Estimates, from a fitted model

Table. ML-estimated band-gap energy [eV].
cesium cadmium triiodide 3.25
Si$_{0.7}$Ag$_2$Ge$_{0.3}$PbS$_4$ 1.99
Rb$_3$Eu$_4$Ga$_3$Ge$_9$S$_{28}$ 2.50
Cs19Ti4Hg7Sb4H19Se19 1.60
Ba$_2$NiCrO$_6$ 1.20
Rb$_2$SeI$_6$ 1.27
Zn$_2$SnSiP$_{3.68}$As$_{0.32}$ 1.87
MnSbTe$_3$ 0.32